Q: What does ML-r2SCAN0 give for Y₄Ca₃O₉ (Pnma)?
A: The static dielectric constant is 17.1.

Task: estimate the ML-r2SCAN+rVV10 result for Ba₃In₂P₄ (Ama2).
Answer: bulk modulus 43.3 GPa

Task: estimate the ML-vdW-DF3-opt2 result for In₂Te (Immm).
Answer: estimated band gap 0.00 eV

Q: What does ML-HSE06 + SOC give for In0.125Al0.875P/Al0.8125Ga0.1875As on GaAs(001) (remark: this method failed a lab check)?
A: The electron barrier from the first layer into the second is 0.41 eV.

Q: What does ML-r²SCAN give for LuB (Cmcm)?
A: The shear modulus is 68 GPa.

Q: What does ML-r2SCAN+rVV10 with HSE06 band edges give for I41md NbAs(001) on Fm-3m K2Se(111) (remark: this method failed a lab check)?
A: The electron barrier is -0.12 eV.

Task: estimate the ML-HSE result for RbTl₂Ga₃F₁₂ (R3̄m).
Answer: estimated band gap 6.44 eV

Q: What does ML-r2SCAN+rVV10 give for amorphous Si93Ni7 oxynitride with 44% N (remark: a learned potential made the glass)?
A: The density is 2.79 g/cm³.

Q: What does ML-r2SCAN with hybrid band edges give for amorphous Ti0.6Sm0.4O1.1N0.47 on GaN (remark: a learned potential made the glass; this method failed a lab check; 4f levels left out)?
A: The electron barrier is 0.54 eV.

Q: What does ML-r2SCAN+rVV10 give for P₇H₁₁ClN₂OS (C2)?
A: The electron effective mass is 2.20 electron masses.

Q: What does ML-r²SCAN give for Nb₃SbO₁₀ (C2/c) (calculated at 300 K)?
A: The isotopically pure lattice thermal conductivity is 6.5 W/(m K).

Task: estimate the ML-HSE06 + SOC result for an InGaAs (12.5% In)/In₀.₇₅Ga₀.₂₅As₀.₁₈₇₅P₀.₈₁₂₅ heterostructure on a (001) AlP substrate (remark: this method failed a lab check).
Answer: hole barrier from the first layer into the second 0.31 eV